Surrogate-model predictions

We ran estimated r2SCAN+rVV10 on the Ti-terminated CaTiO3(010)–Sn(100) interface (remark: this method failed a lab check: a work of adhesion's change between two substrates) and found that its ideal work of separation is 0.56 J m⁻².
When R-3m NaInS2(10-11) on R-3m YOF(01-12) is calculated with estimated r2SCAN+rVV10, the ideal work of separation is 0.59 J m⁻².
When a cubic SrHg(100)/cubic Ta3Al2C(110) stack is calculated with estimated r2SCAN+rVV10, the ideal work of separation is 2.34 J m⁻².
We ran estimated r2SCAN+rVV10 on an orthorhombic As2O5(100)/orthorhombic CaCl2(110) stack and found that its ideal work of separation is 0.88 J m⁻².
When a tetragonal MnF2(110)/orthorhombic Ag2GeS3(110) stack is calculated with estimated r2SCAN+rVV10, the ideal work of separation is 0.5 J m⁻².
We ran estimated r2SCAN+rVV10 on P63/mmc V2AlC(0001) on P-3m1 Ba5Ta4O15(0001) (remark: this method failed a lab check: work of separation) and found that its ideal work of separation is 1.64 J m⁻².
We ran estimated r2SCAN+rVV10 on a tetragonal TiAl3(112)/triclinic HfZrO4(101) [baddeleyite (-101)] stack (remark: this method failed a lab check: work of separation) and found that its ideal work of separation is 1.47 J m⁻².
When a cubic YH2(111)/orthorhombic PbBr2(001) stack is calculated with estimated r2SCAN+rVV10 (remark: this method failed a lab check: work of separation), the ideal work of separation is 0.8 J m⁻².
We ran estimated r2SCAN+rVV10 on P63/mmc Sr(10-11) on P63/mmc Os(0001) and found that its ideal work of separation is 2.44 J m⁻².
When a tetragonal CaO2(001)/SiO2(001) (I-42d) stack is calculated with estimated r2SCAN+rVV10, the ideal work of separation is 1.2 J m⁻².
When a cubic HfC(100)/eulytite-type Bi4Ge3O12(100) stack is calculated with estimated r2SCAN+rVV10 (remark: this method failed a lab check: work of separation), the ideal work of separation is 1.42 J m⁻².
When a face-centered cubic Ni(111)/tetragonal BaTiO3(110) stack is calculated with estimated r2SCAN+rVV10 (remark: this method failed a lab check: work of separation), the ideal work of separation is 1.24 J m⁻².
When Immm Li2PdO2(001) on R-3m Th3N4(0001) is calculated with estimated r2SCAN+rVV10, the ideal work of separation is 1.25 J m⁻².
We ran estimated r2SCAN+rVV10 on a body-centered tetragonal In(001)/rock-salt LiF(100) stack (remark: this method failed a lab check: work of separation) and found that its ideal work of separation is 0.22 J m⁻².
When a cubic NbC(100)/tetragonal Ag2BaGeS4(001) stack is calculated with estimated r2SCAN+rVV10 (remark: this method failed a lab check: work of separation), the ideal work of separation is 0.82 J m⁻².
When a cubic TmAu(111)/trigonal TiSe2(0001) stack is calculated with estimated r2SCAN+rVV10, the ideal work of separation is 1.87 J m⁻².